Output of a DFT surrogate for possibly hypothetical materials (not first-principles results):

ML-DFT (r2SCAN) run on CaCuGe (Imm2) finished: estimated energy gap = 0.00 eV
ML-r2SCAN with HSE06 band edges run on AlAs (F-43m), Sc on Al's site, in the growth that favours it most (remark: further charges may be stable) finished: defect formation energy E^f for a mid-gap Fermi level = 1.41 eV
ML-r2SCAN+rVV10 with HSE06 band edges run on CuAu(101) bonded to LiGaO₂(100) finished: n-type barrier height = 2.14 eV
ML-DFT (r2SCAN) run on Sn₁₂Co₅Sc₃Mg₈Sr₂ (I4/mcm) finished: rigidity modulus = 38.4 GPa
ML-r2SCAN+U+rVV10 run on CoLiPO₄ (P1̄) finished: formation energy = -2.24 eV per atom
ML-r2SCAN+rVV10 with HSE06 band edges run on strontium scandium indium antimonide (Sr₃ScInSb₄) (C2/m), substitutional Te impurity at the Sb site, in the growth regime where the defect forms most readily (remark: further charges may be stable) finished: defect formation energy E^f for a mid-gap Fermi level = 0.81 eV
ML-r2SCAN+rVV10 with HSE06 band edges run on hexagonal MoS₂(0001) covered by SrV₂O₆(001) finished: E_v(SrV₂O₆) - E_v(MoS₂) = -2.54 eV
ML-DFT (r2SCAN) run on tin zirconium oxide (SnZr₂O₆) (P3m1) (remark: without LO-TO splitting) finished: highest phonon wavenumber at q = 0 (without LO–TO splitting) = 736 cm^-1
ML-r2SCAN and r2SCAN+rVV10 run on Sr₅TeSe₄ (I4̄m2) finished: static k value = 10.5
ML-hybrid DFT (HSE06) run on aluminum hafnium vanadium oxide (AlHfVO₆) (Cm), (010) face, from the bulk band edges finished: ionization potential = 8.58 eV
ML-r2SCAN+rVV10 run on Cu4RuB3Te4 (P2/m) finished: rigidity modulus = 27.3 GPa
ML-DFT (r2SCAN) run on strontium palladium germanide (SrPd₃Ge) (Imma), (110) face finished: E_vac − E_F = 3.62 eV
ML-DFT (r2SCAN) run on Mo₂C in contact with Ge(111) finished: interfacial energy = 1.53 J/m²
ML-r2SCAN, without spin-orbit coupling, over all directions run on NiCd₇Ag₁₆Si₈S₃₂ (P1) finished: m_e* = 5.7 m₀
ML-DFT (r2SCAN) run on Ni5Sn10Ge6As3 (Cmmm), (131) surface finished: E_vac − E_F = 4.43 eV
ML-DFT (r2SCAN) run on Pd-Cu compound PdCu (P4/mmm), (101) face finished: E_vac − E_F = 5.01 eV